Machine-learning estimates, not calculations

crystal & case & functional & remark & result \\
\hline
α-quartz SiO2 & N_O-P_O complex & ML-predicted HSE06 & - & complex binding energy, N_O(0) + P_O(0) → N_O–P_O(0) 2.39 eV \\
GeO2 & Br_i^+1, rutile & ML-r2SCAN & - & migration barrier 0.64 eV \\
bixbyite Sc2O3 & Y on Sc's site next to Zn on Sc's site & ML-estimated HSE06 & shallow levels aren't counted & transition level below conduction band (0/-1) 4.63 eV \\
monoclinic ZrO2 & -6 state of substitutional Be on the Zr sublattice diffusing with a Zr vacancy & estimated r2SCAN & - & migration enthalpy 1.84 eV \\